the Sr5Ge3/AlGaAs2 (110) interface was studied in ML-DFT (r2SCAN), where its interface energy equals -0.35 J/m^2.

Ca3Bi2O8 (space group R-3m) was studied in ML-hybrid DFT (HSE06), where its predicted band gap equals 2.51 eV.

Within ML-r2SCAN+rVV10, Cs5KCu2Ag2Br14 (space group I4/mmm, tetragonal) is found to have an E_form of -1.25 eV/atom.

Within ML-DFT (r2SCAN), La3Sn (space group Pm-3m) is found to have a resistivity ρ at 300 K of 90 μΩ cm.

Ba2P5O9 (space group P4/mmm, tetragonal) was studied in ML-r2SCAN+U, where its E_form equals -2.26 eV/atom.

a (103)-oriented MgHgCd2S4 surface (space group I-4, tetragonal) was studied in ML-DFT (r2SCAN), where its surface formation energy equals 0.56 J/m^2.

Within ML-DFT (r2SCAN), SrTh2AuZn (space group I4mm, tetragonal) is found to have a shear modulus μ of 22.2 GPa.

Within ML-r2SCAN+rVV10, bilayer CoC2N2Se2 (remark: this method failed a lab check) is found to have a reversible work of separation per unit interface area of 0.225 J/m^2.

Sc5Ga2Sb (space group I4/mcm, tetragonal) was studied in ML-r2SCAN+rVV10, where its shear modulus μ equals 47.9 GPa.

Na7CuSi8O8N8 (space group Cc) was studied in ML-hybrid DFT (HSE06), where its predicted band gap equals 4.09 eV.

Within ML-hybrid DFT (HSE06), HfPd4Sb (space group C2/m, monoclinic) is found to have a predicted band gap of 0.00 eV.

amorphous Hf59Zr21Ti20 oxide was studied in ML-r2SCAN+rVV10 (remark: a learned potential made the glass), where its mass density ρ_m equals 7.64 g/cm³.